| compound | space group | theory | result |
|---|---|---|---|
| B1 Hf3 N5 | R-3c, No. 167 | ML-r²SCAN | Debye temperature θ_D from the average phonon frequency 848 K |
| LaPdCuSi2 | I-4m2 | ML-r²SCAN | lateral contraction ratio ν 0.276 |